KNb(VO4)2 (space group C2/c) was studied in ML-r²SCAN, where its largest phonon band gap equals 162 1/cm. Within ML-r²SCAN, Fe2 Ga1 Se3 (space group Pm, No. 6) is found to have a predicted band-gap deformation potential dE_g/d ln V of 1.04 eV. Within ML-r²SCAN, Y3Mg2Ag3 (space group P-31m) is found to have a smallest principal Drude plasma energy ħω_p of 2.86 eV. Cu6 Mo2 O23 V3 (space group Pnnm, No. 58) was studied in ML-r²SCAN, where its tensile modulus equals 125 GPa.